Learned estimates of DFT results for possibly hypothetical materials (not simulated directly):

compound  space group  theory  remark  estimated hydrostatic deformation potential of the gap (dE_g/dlnV) [eV]
Al31RhO48  Cmm2, No. 35  ML-r2SCAN meta-GGA  -  -2.01
Ge4H14N2O6P2Zn2  P2_1/c, No. 14  ML-r2SCAN+rVV10  -  0.52
YbBi2O4I  P4/mmm, No. 123  ML-r2SCAN meta-GGA  -  -4.19
SbGaIr2Se6  P2_1/m, No. 11  ML-r2SCAN meta-GGA  -  0.30
BaGdF5  Pbcm  ML-r2SCAN meta-GGA  -  -3.17
C8H16Nb2Te12S2V2  P-1, No. 2  ML-r2SCAN+rVV10  -  1.13
Au2SnS3  Cmc21  ML-r2SCAN+rVV10  -  2.36
CaCuScTeS2  Cmcm, No. 63  ML-r2SCAN meta-GGA  -  -0.61
ErBi2O4I  P4/mmm  ML-r2SCAN meta-GGA  4f levels left out  -6.95
KSc2CuSe4  Cmcm  ML-r2SCAN+rVV10  -  1.85
K2ReO3I3  Cm, No. 8  ML-r2SCAN+rVV10  -  0.74
TlAgMgCdSe4  Pc, No. 7  ML-r2SCAN meta-GGA  -  -2.05
Si6VS12  P-1, No. 2  ML-r2SCAN+U  -  0.43
Hf7Pt8Sn4Sb4  I-4m2, No. 119  ML-r2SCAN+rVV10  -  -1.26
Rb2PbZn2F8  R-3m, No. 166  ML-r2SCAN meta-GGA  -  -0.97
orthorhombic dicalcium stannide  -  ML-r2SCAN meta-GGA  -  1.95
K2Ta2MnSe4O16  C2/c, No. 15  ML-r2SCAN meta-GGA  -  3.26
Be6CoNi2I18  Pnnm, No. 58  ML-r2SCAN meta-GGA  -  0.71
CaMo3(LaO3)4  C2, No. 5  ML-r2SCAN+U  -  1.39
CuOCl3  C2/c, No. 15  ML-r2SCAN+U+rVV10  -  0.53
CuAuCrO5  P-1, No. 2  ML-r2SCAN+U  -  0.25
C14H10Sr2O6  P2_1/c, No. 14  ML-r2SCAN+rVV10  -  1.49
CsTeO2(VO4)  Fddd  ML-r2SCAN meta-GGA  -  -2.65